Estimated by a model fitted to DFT

We ran ML-estimated r²SCAN+rVV10 on BaCO3 (101) [Pnma] covered by YH2 (110) [Fm-3m] (remark: this method failed a lab check: work of separation) and found that its work of separation is 0.98 J/m².

When In2Ge2O7 (010) [C2/m] covered by MgPd (111) [Pm-3m] is calculated with ML-estimated r²SCAN+rVV10 (remark: this method failed a lab check: work of separation), the work of separation is 2.58 J/m².

We ran ML-estimated r²SCAN+rVV10 on TaRuSb (110) [F-43m] covered by Ni3Si (110) [Pm-3m] (remark: this method failed a lab check: work of separation) and found that its work of separation is 4.19 J/m².

When Ba2HfS4 (101) [I4/mmm] covered by HfO2 (111) [Fm-3m] is calculated with ML-estimated r²SCAN+rVV10, the work of separation is 0.59 J/m².

When B6P (0001) [R-3m] covered by YB6 (111) [Pm-3m] is calculated with ML-estimated r²SCAN+rVV10 (remark: this method failed a lab check: work of separation), the work of separation is 3.06 J/m².

When TaN (10-10) [P-6m2] covered by Sb (0001) [R-3m] is calculated with ML-estimated r²SCAN+rVV10, the work of separation is 0.53 J/m².

We ran ML-estimated r²SCAN+rVV10 on ZnPtF6 (01-12) [R-3] covered by Al2O3 (0001) [R-3c] and found that its work of separation is 0.75 J/m².

When P6/mmm LaZn5(10-10) on Pbam Y4C5(010) is calculated with ML-estimated r²SCAN+rVV10, the work of separation is 2.24 J/m².

When Fm-3m Au(110) on Pnma YAlO3(100) is calculated with ML-estimated r²SCAN+rVV10 (remark: this method failed a lab check: work of separation), the work of separation is 1.11 J/m².

When InGaN2 (010) [Pmc21] [wurtzite (10-10)] covered by In (110) [I4/mmm] is calculated with ML-estimated r²SCAN+rVV10 (remark: this method failed a lab check: work of separation), the work of separation is 1.6 J/m².

When KMgH3 (110) [Pm-3m] covered by Ti3Al (0001) [P63/mmc] is calculated with ML-estimated r²SCAN+rVV10 (remark: this method failed a lab check: work of separation), the work of separation is 1.97 J/m².

We ran ML-estimated r²SCAN+rVV10 on Ca (001) on top of tetragonal zirconia-structured HfO2 (001) (remark: this method failed a lab check: a work of adhesion's change between two substrates) and found that its work of separation is 1.47 J/m².

When P21/c Ba3As14(010) on Pnma SrSnO3(001) is calculated with ML-estimated r²SCAN+rVV10, the work of separation is 0.7 J/m².

When Pnma LaRhO3(100) on Fd-3m ZnAl2O4(110) is calculated with ML-estimated r²SCAN+rVV10, the work of separation is 3.26 J/m².

When TiH2 (112) [I4/mmm] covered by TmMg (110) [Pm-3m] is calculated with ML-estimated r²SCAN+rVV10, the work of separation is 2.21 J/m².

When MoP (10-11) [P-6m2] covered by AuSn (10-10) [P63/mmc] is calculated with ML-estimated r²SCAN+rVV10, the work of separation is 2.09 J/m².

When TiN (001) on top of Y2Si2O7 (110) is calculated with ML-estimated r²SCAN+rVV10 (remark: this method failed a lab check: a work of adhesion's change between two substrates), the work of separation is 0.95 J/m².

When Na (110) [Im-3m] covered by TaB2 (0001) [P6/mmm] is calculated with ML-estimated r²SCAN+rVV10, the work of separation is 1.76 J/m².

We ran ML-estimated r²SCAN+rVV10 on SrHfO3 (010) [Pnma] covered by TlBr (100) [Pm-3m] and found that its work of separation is 0.79 J/m².

We ran ML-estimated r²SCAN+rVV10 on HfO2 (101) [P42/nmc] covered by RbSmO2 (0001) [R-3m] and found that its work of separation is 0.42 J/m².

When LaAlO3 (01-12) [R-3c] covered by Cu2CdSnS4 (001) [I-42m] is calculated with ML-estimated r²SCAN+rVV10, the work of separation is 1.22 J/m².

When PtIn2 (111) [Fm-3m] covered by Ru7B3 (0001) [P63mc] is calculated with ML-estimated r²SCAN+rVV10, the work of separation is 2.75 J/m².

When RuO2 (110) [P42/mnm] covered by NbN (100) [Fm-3m] is calculated with ML-estimated r²SCAN+rVV10, the work of separation is 3.38 J/m².

We ran ML-estimated r²SCAN+rVV10 on Li2Se (111) [Fm-3m] covered by MnPd (101) [P4/mmm] (remark: this method failed a lab check: work of separation) and found that its work of separation is 0.98 J/m².